Estimates from a network trained on simulations (not simulated directly):

Compound  Symmetry  System  Functional  Remark  Result
Sr₂CaO₃F₃  #5  -  ML-r2SCAN  -  effective mass (holes) 8.6 mₑ
MnAmS3  Pnma  (103) surface  ML-r2SCAN  -  ΔE_ads(OOH) at the r²SCAN level 3.49 eV
hexagonal NbN (101̄0)/cubic ZnO (100) junction  -  -  ML-r2SCAN+rVV10  this method failed a lab check  interface separation energy 1.59 J m⁻²
Ti₂MoAl  #225  -  ML-r2SCAN  -  bulk modulus 157 GPa
Tm₃Rh₂Au₃  #189  (101̄0) face  ML-r2SCAN  -  ΔE_H* (r2SCAN) -0.68 eV
HgₓZn₁₋ₓTe (x = 0.3125)–GaSb heterointerface, coherently strained to (001)-oriented InAs  -  -  ML-HSE06 with spin–orbit coupling  this method failed a lab check  band offset CBM(GaSb) − CBM(Hg₀.₃₁₂₅Zn₀.₆₈₇₅Te) -0.05 eV
crystalline Tl₃Be deposited on a-HfSiO₄, interfacial oxygen 2 nm⁻²  -  -  ML-r2SCAN  a learned potential made the glass  ideal work of separation with unrelaxed surfaces 1.32 J m⁻²
Y₇Ga₁₆Bi  #191  -  ML-r2SCAN  -  predicted band gap Eg 0.00 eV
(SnO₂)₀.₇₅(B₂O₃)₀.₁₆₉(Li₂O)₀.₀₈₁ glass  -  -  ML-r2SCAN+rVV10  a learned potential made the glass  Young modulus 104 GPa
YIr/CdZnTe₂ (001) Schottky contact  -  -  ML-r2SCAN with HSE06 band edges  this method failed a lab check  Schottky barrier Φn 0.36 eV
CsOCN  Pnma  -  ML-r2SCAN+rVV10  -  electron effective mass 0.59 mₑ
crystalline IrHf deposited on a-Al₂O₃  -  -  ML-r2SCAN  a learned potential made the glass  ideal work of separation with unrelaxed surfaces 3.78 J m⁻²
Ba(RhF₄)F  #11  (110) face  ML-r2SCAN  -  specific surface energy 0.53 J m⁻²
TaNb₂Mo₃  #197  -  ML-r2SCAN  -  formation enthalpy -0.12 eV/atom
MgGeTe  #61  -  ML-HSE06  -  predicted band gap Eg 0.98 eV
amorphous Si83Ge12La5 oxide  -  -  ML-r2SCAN with HSE06's shift  a learned potential made the glass; this method failed a lab check  predicted band gap energy by the Tauc method 6.42 eV